compound; symmetry; functional; electron band mass [mₑ]
Zn2NiF6; C2/m; ML-r²SCAN+U; 1.44
titanium vanadium oxide TiV2O6; Pbcn; ML-r²SCAN+U; 2.71
EuSr2AsCl3; P4/mmm; ML-r²SCAN+rVV10; 0.48
ErSbW2O9; P4/mmm; ML-DFT (r2SCAN); 1.44
BaMg14NiO16; Pmmm; ML-r²SCAN+U; 7.3
aluminum selenide Al6Se7; P2_1/m; ML-DFT (r2SCAN); 0.45
Sc2Si9B36C; Cm; ML-DFT (r2SCAN); 0.71
potassium silver indium chloride KAg2InCl6; R3; ML-r²SCAN+rVV10; 0.43